Surrogate-model predictions

I4/mcm CoSn₂(110) grown on Pnma YFeO₃(110) was studied in ML-estimated r²SCAN+rVV10 (remark: this method failed a lab check: work of separation), where its work of separation W_sep equals 1.3 J/m².

Within ML-estimated r²SCAN+rVV10, R3̄m KLuS₂(0001) grown on F4̄3m BeS(111)B is found to have a work of separation W_sep of 0.3 J/m².